Q: What does ML-r²SCAN give for CaLaAuO<sub>3</sub> (Cmcm, No. 63)?
A: The hole density of states mass is 5 m_e.

Q: What does ML-r²SCAN give for KSr<sub>2</sub>AlF<sub>8</sub> (I4/mmm, No. 139)?
A: The hole density of states mass is 16 m_e.

Q: What does ML-r²SCAN give for La(OH)Se (P2<sub>1</sub>/m, No. 11)?
A: The hole density of states mass is 1.9 m_e.

Task: estimate the ML-r2SCAN+rVV10 result for AgSbPOF<sub>17</sub> (P2<sub>1</sub>/m, No. 11).
Answer: hole density of states mass 18 m_e

Task: estimate the ML-r2SCAN+U result for CaCeO2I (Cmcm).
Answer: hole density of states mass 25 m_e

Task: estimate the ML-r2SCAN+rVV10 result for Ga<sub>2</sub>SiTe<sub>5</sub> (P4<sub>2</sub>/m, No. 84).
Answer: hole density of states mass 1.3 m_e

Task: estimate the ML-r²SCAN result for MgCdPtO<sub>4</sub> (Imma, No. 74).
Answer: hole density of states mass 2.3 m_e

Q: What does ML-r2SCAN+U give for YCoB<sub>2</sub>O<sub>6</sub> (P-1, No. 2)?
A: The hole density of states mass is 6 m_e.

Task: estimate the ML-r²SCAN result for Th<sub>2</sub>I<sub>2</sub>O<sub>7</sub> (Fd-3m, No. 227).
Answer: hole density of states mass 4 m_e

Task: estimate the ML-r2SCAN+rVV10 result for Li3H25C19N4O19 (P21).
Answer: hole density of states mass 11 m_e

Q: What does ML-r2SCAN+rVV10 give for NiScAlS4 (P-1)?
A: The hole density of states mass is 2.6 m_e.

Q: What does ML-r²SCAN give for CaGeSi<sub>2</sub>O<sub>7</sub> (C2, No. 5)?
A: The hole density of states mass is 5 m_e.

Task: estimate the ML-r²SCAN result for Na2TlInF6 (Fm-3m).
Answer: hole density of states mass 7 m_e

Q: What does ML-r2SCAN+rVV10 give for Rb<sub>2</sub>PaPu<sub>2</sub>S<sub>6</sub> (C2/m, No. 12)?
A: The hole density of states mass is 14 m_e.

Task: estimate the ML-r²SCAN result for Na3BiHg2O6 (C2/m).
Answer: hole density of states mass 7 m_e

Task: estimate the ML-r2SCAN+U result for CaLaMnWO<sub>6</sub> (I-4, No. 82).
Answer: hole density of states mass 7 m_e

Q: What does ML-r2SCAN+rVV10 give for NbF<sub>5</sub> (P2<sub>1</sub>, No. 4)?
A: The hole density of states mass is 22 m_e.

Q: What does ML-r²SCAN give for BiReO5 (P-1)?
A: The hole density of states mass is 5 m_e.

Task: estimate the ML-r²SCAN result for Ca6Y2CuIr2O16 (Fdd2).
Answer: hole density of states mass 6 m_e

Task: estimate the ML-r2SCAN+rVV10 result for Ca2MnO2I2 (P212121).
Answer: hole density of states mass 8 m_e

Q: What does ML-r2SCAN+rVV10 give for Rb<sub>2</sub>KBi<sub>2</sub>ScS<sub>6</sub> (P-3m1, No. 164)?
A: The hole density of states mass is 4 m_e.

Task: estimate the ML-r2SCAN+rVV10 result for C<sub>5</sub>H<sub>6</sub>N<sub>3</sub>NaO<sub>7</sub> (P2<sub>1</sub>/m, No. 11).
Answer: hole density of states mass 8 m_e

Q: What does ML-r²SCAN give for Li2K4Be2O5 (P42/mnm)?
A: The hole density of states mass is 13 m_e.

Task: estimate the ML-r2SCAN+U result for Cs<sub>6</sub>Na<sub>4</sub>Ni<sub>5</sub>Ge<sub>5</sub>O<sub>20</sub> (P-1, No. 2).
Answer: hole density of states mass 12 m_e